compound; space group; system; functional; remark; result
amorphous Si56Sr44 oxynitride with 34% N; -; -; an ML model of a learned potential; -; mass density (ρ) 3.61 g/cm3
AlAuSr₂S₄; No. 82; (110) surface; ML-r2SCAN; -; IP 4.78 eV
Al(H) alloy at 400 K; -; -; ML-r2SCAN; -; free energy of solute segregation to grain boundaries -0.23 eV
a-SiO₂ covered by WSb; -; -; ML-r2SCAN; a learned potential made the glass; work per unit area to separate the interface without relaxation 0.04 J m⁻²
Ca3MgGe2O8; P21/c; (10-1) surface; ML-r2SCAN; -; specific surface energy 1.10 J m⁻²
Rh (111)/single-layer WSSe (S side down) contact; -; -; ML-r2SCAN+rVV10; -; energy per unit area to separate the interface into unrelaxed slabs 1.43 J m⁻²
amorphous SiO2/HfO2 with an oxide layer of 75% Tc and 25% Po; -; -; ML-r2SCAN; "a learned potential made the glass; this method failed a lab check; the HfO2 is largely crystalline"; ΔVt -0.423 V
SnPbHf₃; No. 63; (011) surface; ML-r2SCAN; -; specific surface energy 1.39 J m⁻²
CoAsP; No. 4; Pᵢ, in the growth that favours it most; ML-r2SCAN with HSE06 band edges; further charges may be stable; formation energy with the Fermi level at midgap 3.63 eV
TiMoCo6; Pmm2; (021) surface; ML-r2SCAN; -; specific surface energy 2.58 J m⁻²
Pb (001) on top of Sr-terminated SrVO₃ (001); -; -; ML-r2SCAN+rVV10; this method failed a lab check; ideal work of separation 0.60 J m⁻²
Ca₅Mg₃Ga₃SiPt₁₁; No. 216; -; ML-r2SCAN; -; estimated band gap 0.00 eV
a-HfSiO₄ covered by Tc₃Al; -; -; ML-r2SCAN; a learned potential made the glass; work per unit area to separate the interface without relaxation 1.40 J m⁻²
As₃₃Sb₉S₅₈ glass; -; -; ML-r2SCAN+D3; a learned potential made the glass; estimated gap without tail states 1.99 eV
U₂CeNa₃N₆; No. 12; (101̄) surface; ML-r2SCAN; -; specific surface energy 0.75 J m⁻²
Mg8Cd3Te7S4; P3121; -; ML-r2SCAN+rVV10; without LO-TO splitting; top zone-centre optical mode 375 1/cm
Sn₄Sr₃BaO₁₂; No. 6; (010) surface, from the bulk band edges; ML-HSE06; -; IP 6.50 eV
Ca(SCN)2; C2/c; interstitial H; ML-r2SCAN with HSE06 band edges; further charges may be stable; acceptor ionization energy (−/0) 2.36 eV
BaLa2Au6; P6/mmm; (10-12) surface; ML-r2SCAN; -; electron work function 3.08 eV
magnesium telluride; No. 216; F_{Te}, in the growth that favours it most; ML-r2SCAN with HSE06 band edges; further charges may be stable; formation energy with the Fermi level at midgap 1.60 eV
C₁₃H₁₂F₂Ta₄OPb; No. 2; -; ML-HSE06; -; estimated band gap 2.52 eV
ZnCdBe₂Se₄; No. 121; (102) surface; ML-r2SCAN+rVV10; -; IP 6.09 eV
amorphous Fe35Co35Al16Zr14; -; -; ML-r2SCAN; a learned potential made the glass; mass density (ρ) 7.09 g/cm3
amorphous Si77Al14B9 oxide; -; -; ML-r2SCAN with HSE06's shift; "a learned potential made the glass; this method failed a lab check"; estimated optical band gap (Tauc) 7.37 eV
In₆Sb₄Se₃; No. 146; -; ML-HSE06; -; estimated band gap 0.74 eV
Al (111) on top of Y₂SiO₅ (1̄11); -; -; ML-r2SCAN+rVV10; this method failed a lab check; ideal work of separation 1.02 J m⁻²
Y (0001) on top of BaO (110); -; -; ML-r2SCAN+rVV10; this method failed a lab check; ideal work of separation 1.71 J m⁻²
SrSnO3/AgTaO3 on KTa0.5Nb0.5O3(001); -; -; an ML model of a dielectric-dependent hybrid + spin-orbit coupling; this method failed a lab check; electron barrier from SrSnO₃ into AgTaO₃ -0.09 eV
Er3Si5 on AlN(0001); -; -; ML-r2SCAN with HSE06 band edges; "this method failed a lab check; 4f levels left out"; n-type barrier height 2.59 eV
a-HfO₂ covered by SnCd; -; -; ML-r2SCAN; a learned potential made the glass; work per unit area to separate the interface without relaxation 0.48 J m⁻²
Sc3Ru2Sn3; P-62m; -; ML-r2SCAN; -; estimated band gap 0.00 eV
amorphous Si0.6Lu0.4O1.6 on 4H-SiC; -; -; ML-r2SCAN with hybrid band edges; "a learned potential made the glass; this method failed a lab check"; electron barrier height 1.74 eV